Estimates from a network trained on simulations for possibly hypothetical materials (not calculations):

ML-r²SCAN+rVV10 with HSE06 band edges run on Pa(110) (I4/mmm) on SrUO4(01-12) (R-3m) (remark: this method failed a lab check) finished: electron Schottky barrier = 0.5 eV
ML-r²SCAN+rVV10 with HSE06 band edges run on Pd(100) (Fm-3m) on Si3N4(10-10) (P31c) (remark: this method failed a lab check) finished: electron Schottky barrier = 4.5 eV
ML-r²SCAN+rVV10 with HSE06 band edges run on LaRu2(100) (Fd-3m) on AgCd2GaS4(100) (Pmn21) (remark: this method failed a lab check) finished: electron Schottky barrier = 0.2 eV
ML-r²SCAN+rVV10 with HSE06 band edges run on LaGa2(10-11) (P6/mmm) on ZrSiO4(110) (I41/amd) (remark: this method failed a lab check) finished: electron Schottky barrier = 1.4 eV
ML-r²SCAN+rVV10 with HSE06 band edges run on NbN(10-12) (P-6m2) on AlP(110) (F-43m) (remark: this method failed a lab check) finished: electron Schottky barrier = 0.8 eV
ML-r²SCAN+rVV10 with HSE06 band edges run on Pd(100) (Fm-3m) on SnS(100) (Pnma) (remark: this method failed a lab check) finished: electron Schottky barrier = 0.5 eV
ML-r²SCAN+rVV10 with HSE06 band edges run on CoSi(100) (P213) on Ca2Sn(001) (Pnma) (remark: this method failed a lab check) finished: electron Schottky barrier = 0.5 eV
ML-r²SCAN+rVV10 with HSE06 band edges run on Mo5Ge3(110) (I4/mcm) on Ga2O3(0001) (R-3c) (remark: this method failed a lab check) finished: electron Schottky barrier = 1.1 eV
ML-r²SCAN+rVV10 with HSE06 band edges run on Au(111) (Fm-3m) on Bi2SiO5(100) (Cmc21) (remark: this method failed a lab check) finished: electron Schottky barrier = 1.1 eV
ML-r²SCAN+rVV10 with HSE06 band edges run on Nb(110) (Im-3m) on TlCl(100) (Pm-3m) (remark: this method failed a lab check) finished: electron Schottky barrier = 0.3 eV
ML-r²SCAN+rVV10 with HSE06 band edges run on I4/mcm Nb5Ge3(211) on Fm-3m Rb2SnCl6(111) (remark: this method failed a lab check) finished: electron Schottky barrier = 0.0 eV
ML-r²SCAN+rVV10 with HSE06 band edges run on P63/mmc Co(0001) on P-3m1 BaMg2As2(0001) (remark: this method failed a lab check) finished: electron Schottky barrier = 0.3 eV